orthorhombic CaTi2O4(001) contact on post-perovskite CaPtO3(110) / ML-r2SCAN+rVV10 with HSE06 band edges (remark: this method failed a lab check) / barrier height ΦBn 1.89 eV
Im-3m Nb(110) on Fm-3m BaS(100) / ML-r2SCAN+rVV10 with HSE06 band edges (remark: this method failed a lab check) / barrier height ΦBn 0.08 eV
orthorhombic TiGe2(111) contact on tetragonal Si3Ge(112) [diamond structure (110)] / ML-r2SCAN+rVV10 with HSE06 band edges (remark: this method failed a lab check) / barrier height ΦBn 0.41 eV
β′-TaRu(110) contact on α-GaGeTe(0001) / ML-r2SCAN+rVV10 with HSE06 band edges (remark: this method failed a lab check) / barrier height ΦBn 0.47 eV
WC-type MoP(0001) contact on monoclinic LuTaO4(010) / ML-r2SCAN+rVV10 with HSE06 band edges (remark: this method failed a lab check) / barrier height ΦBn 1.22 eV
Pnnm CrB4(100) on P-421m BaSe3(001) / ML-r2SCAN+rVV10 with HSE06 band edges (remark: this method failed a lab check) / barrier height ΦBn 0.64 eV
fcc Pd(110) contact on tetragonal TlSe(110) / ML-r2SCAN+rVV10 with HSE06 band edges (remark: this method failed a lab check) / barrier height ΦBn 0.15 eV
hexagonal Mg(0001) contact on NaPrO2(10-14) [R-3m] / ML-r2SCAN+rVV10 with HSE06 band edges (remark: this method failed a lab check; 4f levels left out) / barrier height ΦBn 1.51 eV
hexagonal Ni3N(10-11) contact on monoclinic Ta2O5(100) / ML-r2SCAN+rVV10 with HSE06 band edges (remark: this method failed a lab check) / barrier height ΦBn 0.78 eV
tetragonal TiAlN2(001) [rock salt (100)] contact on monoclinic HfO2(10-1), coincidence cell 2 / ML-r2SCAN+rVV10 with HSE06 band edges (remark: this method failed a lab check) / barrier height ΦBn 0.98 eV
TaN(10-10) [P-62m] contact on rhombohedral RbSmS2(10-14) / ML-r2SCAN+rVV10 with HSE06 band edges (remark: this method failed a lab check; 4f levels left out) / barrier height ΦBn 0.55 eV
fcc Au(110) contact on rhombohedral B(10-11), coincidence cell 3 / ML-r2SCAN+rVV10 with HSE06 band edges (remark: this method failed a lab check) / barrier height ΦBn 1.76 eV
P63/mmc Ta3AlC2(0001) on I-42d CuInTe2(103) / ML-r2SCAN+rVV10 with HSE06 band edges (remark: this method failed a lab check) / barrier height ΦBn 0.34 eV
Fm-3m HfN(100) on P-4m2 AlInAs2(100) [zincblende (110)] / ML-r2SCAN+rVV10 with HSE06 band edges (remark: this method failed a lab check) / barrier height ΦBn 0.80 eV
cubic TiN(100) contact on rhombohedral La4Ti3O12(0001) / ML-r2SCAN+rVV10 with HSE06 band edges (remark: this method failed a lab check) / barrier height ΦBn 0.32 eV
bcc W(110) contact on orthorhombic AlGaN2(100) [wurtzite (11-20)] / ML-r2SCAN+rVV10 with HSE06 band edges (remark: this method failed a lab check) / barrier height ΦBn 1.64 eV